Estimates for ideal, clean interfaces

Q: What does surrogate r2SCAN+rVV10 give for Pd3Te2(010) on SrNbO3(010)?
A: The work of separation is 1.7 J/m².

Task: estimate the surrogate r2SCAN+rVV10 result for LiCoO2(10-14) on Mg2NF(100).
Answer: work of separation 1.14 J/m²

Task: estimate the surrogate r2SCAN+rVV10 result for Fd-3m ZnCr2O4(110) on Pnma LaYO3(100).
Answer: work of separation 2.66 J/m²

Q: What does surrogate r2SCAN+rVV10 give for TiB2(0001) on Cs(110)?
A: The work of separation is 1.35 J/m².

Q: What does surrogate r2SCAN+rVV10 give for Pd7Se4(010) on rhombohedral Ga2O3(01-12) (remark: this method failed a lab check: work of separation)?
A: The work of separation is 1.03 J/m².

Task: estimate the surrogate r2SCAN+rVV10 result for NiAl(110) on top of SiO2(001) (α-cristobalite structure) (remark: this method failed a lab check: a work of adhesion's change between two substrates).
Answer: work of separation 2.02 J/m²

Q: What does surrogate r2SCAN+rVV10 give for Zr3Ge(100) on La4Ti3O12(10-14) (remark: this method failed a lab check: work of separation)?
A: The work of separation is 2.27 J/m².

Task: estimate the surrogate r2SCAN+rVV10 result for P63/mcm Zr5Al3C(0001) on P-3m1 Ge2As2Te5(0001) (remark: this method failed a lab check: work of separation).
Answer: work of separation 2.37 J/m²

Q: What does surrogate r2SCAN+rVV10 give for Pt3Si(10-1) on SrHg(110)?
A: The work of separation is 2.45 J/m².

Q: What does surrogate r2SCAN+rVV10 give for Fd-3m HfW2(100) on Pm-3m TbHg(110)?
A: The work of separation is 3.47 J/m².

Q: What does surrogate r2SCAN+rVV10 give for Im-3m Mo(110) on Imma Ca3GeO(110) (remark: this method failed a lab check: work of separation)?
A: The work of separation is 2.1 J/m².

Q: What does surrogate r2SCAN+rVV10 give for Nb4AlC3(0001) on Hf2Si(211)?
A: The work of separation is 4.21 J/m².

Task: estimate the surrogate r2SCAN+rVV10 result for ZrW2(100) on MoO3(100) (remark: this method failed a lab check: work of separation).
Answer: work of separation 4.23 J/m²

Task: estimate the surrogate r2SCAN+rVV10 result for Fm-3m ScSe(100) on Im-3m Fe(110).
Answer: work of separation 2.14 J/m²

Q: What does surrogate r2SCAN+rVV10 give for P-3m1 CaMg2N2(0001) on C2/c Y2SiO5(10-1)?
A: The work of separation is 1.39 J/m².

Task: estimate the surrogate r2SCAN+rVV10 result for TiSi2(010) [Fddd] on Co2MnSn(111).
Answer: work of separation 4.2 J/m²